# Machine-learning estimates for materials that may not exist

| formula | symmetry | case | theory | result |
|---|---|---|---|---|
| Co2Tl2Sr3BaO10 | C2, monoclinic | - | ML-r²SCAN+U | predicted band gap Eg 1.30 eV |
| Au2GdO4Cl | P4/mmm, tetragonal | (Au_Gd + Gd_Au) defect complex, charge: 0 | ML-r2SCAN | antisite pair formation energy (nearby sites) 3.59 eV |
| CaTiSi8Ge2Bi7O33 | P1, triclinic | - | ML-r2SCAN | electron effective mass 2.52 m₀ |
| Mg8WBr7Sb15I | P1 | - | ML-r²SCAN+rVV10 | bulk modulus 21.1 GPa |